Estimates for ideal, clean interfaces

L12 Ni₃Si (110) with an orthorhombic LaRh (010) overlayer; surrogate r2SCAN+rVV10; work of separation (WoS): 2.98 J/m²
cubic SrF₂ (110) with a cubic Cs₂PbCl₆ (110) overlayer; surrogate r2SCAN+rVV10; work of separation (WoS): 0.18 J/m²